Rough figures, taken from calculations and perturbed at random.

Next is Sc2Si2O7(110) covered by Pb(111), where approximate r2SCAN+rVV10 with HSE06 band edges puts the n-SBH at about 1.60 eV.
Here the ΔE_seg (bulk reference) for As for Ge in plane 5 (site 3, with 3 Ge and 1 Si as neighbours) at a contact of amorphous Ti0.50(Si,Ge)0.50 on Si0.5Ge0.5, sample 9 is given by approximate HSE06 (Ansatz, unrelaxed) as -0.10 eV.
According to approximate r2SCAN+rVV10, the work of interfacial separation per unit area for NaTaO3(001) covered by Cu(111) (remark: this method failed a lab check: a work of adhesion's change between two substrates) equals about 0.60 J/m^2.
Density functional theory with approximate HSE06 hybrid DFT puts the (-/0) CTL above the VBM for the Y_{Hf} defect in monoclinic HfO2 at about 0.26 eV.
